Estimates, from a fitted model

Working with Cs2TaBr6? Remember its ML-estimated enthalpy of formation is -1.71 eV/atom. Working with AgSb2? Remember its ML-estimated enthalpy of formation is 0.05 eV/atom.